Estimates for ideal, clean interfaces

Task: estimate the ML-r2SCAN+rVV10 result for rock-salt GdSb (100) grown on cubic antiperovskite K₃AuO (110) (remark: this method failed a lab check: work of separation).
Answer: work of separation per unit area 1.01 J m-2

Task: estimate the ML-r2SCAN+rVV10 result for hexagonal TaB₂ (101̄1) grown on hexagonal YGa₂ (101̄1).
Answer: work of separation per unit area 2.16 J m-2

Q: What does ML-r2SCAN+rVV10 give for cubic NaF (100) grown on pyrochlore Ca₂Ta₂O₇ (100)?
A: The work of separation per unit area is 0.35 J m-2.

Q: What does ML-r2SCAN+rVV10 give for tetragonal Sn (101) grown on cubic TmMg (100)?
A: The work of separation per unit area is 2.53 J m-2.

Task: estimate the ML-r2SCAN+rVV10 result for CrB-type NiB (110) grown on orthorhombic CoB (110).
Answer: work of separation per unit area 4.8 J m-2

Task: estimate the ML-r2SCAN+rVV10 result for tetragonal MnGa (001) grown on tetragonal Nb₄O₅ (100).
Answer: work of separation per unit area 3.26 J m-2

Q: What does ML-r2SCAN+rVV10 give for Im-3m V(100) on I4/mmm Na4OI2(001) (remark: this method failed a lab check: work of separation)?
A: The work of separation per unit area is 0.38 J m-2.

Task: estimate the ML-r2SCAN+rVV10 result for tetragonal Cu₂ZnGeS₄ (110) grown on rhombohedral GeTe (112̄0).
Answer: work of separation per unit area 0.59 J m-2

Task: estimate the ML-r2SCAN+rVV10 result for Pa-3 PdSb2(110) on F-43m BN(110) (remark: this method failed a lab check: work of separation).
Answer: work of separation per unit area 0.79 J m-2

Q: What does ML-r2SCAN+rVV10 give for trigonal Ta₂C (101̄0) grown on orthorhombic GeSe (100) (remark: this method failed a lab check: work of separation)?
A: The work of separation per unit area is 2.8 J m-2.

Q: What does ML-r2SCAN+rVV10 give for fcc Pt (100) grown on cubic TiCoSb (100) (remark: this method failed a lab check: work of separation)?
A: The work of separation per unit area is 4.05 J m-2.

Task: estimate the ML-r2SCAN+rVV10 result for I4/mmm NbPd3(112) on Fm-3m Ag(110).
Answer: work of separation per unit area 2.58 J m-2

Q: What does ML-r2SCAN+rVV10 give for Fm-3m Co2FeAl(111) on Pnma BaSi2O5(100) (remark: this method failed a lab check: work of separation)?
A: The work of separation per unit area is 0.25 J m-2.

Q: What does ML-r2SCAN+rVV10 give for Fm-3m Co(100) on R-3m RbSmS2(0001) (remark: this method failed a lab check: work of separation)?
A: The work of separation per unit area is 0.29 J m-2.

Task: estimate the ML-r2SCAN+rVV10 result for trigonal Ti₂O (011̄1) grown on orthorhombic CaH₂ (001) (remark: this method failed a lab check: work of separation).
Answer: work of separation per unit area 1.22 J m-2

Task: estimate the ML-r2SCAN+rVV10 result for tetragonal HfH₂ (101) grown on cubic Rb₂O (110) (remark: this method failed a lab check: work of separation).
Answer: work of separation per unit area 1.08 J m-2

Task: estimate the ML-r2SCAN+rVV10 result for Pm-3m PrHg(110) on P6/mmm HfB2(10-11).
Answer: work of separation per unit area 2.26 J m-2

Task: estimate the ML-r2SCAN+rVV10 result for Pm-3m CoAl(110) on Pmc21 AlInN2(100) [wurtzite (11-20)] (remark: this method failed a lab check: work of separation).
Answer: work of separation per unit area 2.2 J m-2

Q: What does ML-r2SCAN+rVV10 give for Pm-3n V3Sn(111) on I4/mmm Gd2BiO2(101)?
A: The work of separation per unit area is 2.48 J m-2.

Task: estimate the ML-r2SCAN+rVV10 result for Pnma CoB(210) on I-42d CuInS2(110) (remark: this method failed a lab check: work of separation).
Answer: work of separation per unit area 1.5 J m-2

Task: estimate the ML-r2SCAN+rVV10 result for orthorhombic perovskite NaMgF₃ (010) grown on tetragonal AgAuF₄ (100).
Answer: work of separation per unit area 0.67 J m-2

Task: estimate the ML-r2SCAN+rVV10 result for Im-3m Li(111) on P-6m2 WC(10-10).
Answer: work of separation per unit area 2.93 J m-2

Task: estimate the ML-r2SCAN+rVV10 result for C2/m Hf2Te(100) on Fd-3m Lu2Sn2O7(110) (remark: this method failed a lab check: work of separation).
Answer: work of separation per unit area 2.72 J m-2

Q: What does ML-r2SCAN+rVV10 give for hexagonal AuSn (101̄1) grown on trirutile MgSb₂O₆ (100) (remark: this method failed a lab check: work of separation)?
A: The work of separation per unit area is 1.25 J m-2.